Calculated results with some random noise added

monoclinic HfO2 in P21/c, first-neighbour pair formed by a single N atom replacing O and a vacant O site by approximate HSE06 → binding energy of the pair in charge state 0 0.58 eV
HfZrO4 in Pc, complex of Al in place of one Zr atom and a La_Hf substitution, an ordered alloy by approximate HSE06 → binding energy for E_F pinned at the conduction band's bottom 0.1 eV
4H-SiC, B_Si-Be_Si complex by approximate HSE06 → complex binding energy, B_Si(0) + Be_Si(0) → B_Si–Be_Si(0) 0.4 eV